# Machine-learning estimates for materials that may not exist

compound, symmetry, functional, remark, result
KDyS2(10-14) [R-3m]/Sr3Sn2O7(100) [Cmcm] stack, -, ML-r2SCAN+rVV10 with HSE06 band edges, 4f levels left out, VBM of the film relative to the substrate 1.8 eV
amorphous Nb33Cr61W6, -, ML-r²SCAN, a learned potential made the glass; the modulus is about 15% above a fully relaxed glass's, Young's modulus 124 GPa
InGeAsO, P4/nmm, ML-r²SCAN, -, bulk modulus B 54 GPa
C18H16HfN6O2Se2, P-1, ML-r2SCAN+rVV10, -, hole effective mass mh* 7 m_e
As(0001) [R-3m]/HfGeTe4(010) [Cmc21] stack, -, ML-r2SCAN+rVV10 with HSE06 band edges, this method failed a lab check, n-SBH 0.4 eV
non-crystalline aluminum zirconium hafnium tellurium oxide (Al0.48Zr0.3Hf0.15Te0.07O1.76), -, ML-r²SCAN, a learned potential made the glass, low-frequency dielectric constant 15
"Mg0.3125Cd0.125Zn0.5625O–InxGa1−xN (x = 0.25) heterointerface, strained to In0.375Ga0.625N (0001)", -, ML-HSE06 + SOC, this method failed a lab check, VBM of the first layer relative to the second layer -0.4 eV
Al3Cd3P3S2O, "P312, #149", ML-r2SCAN+rVV10, -, bulk modulus B 71 GPa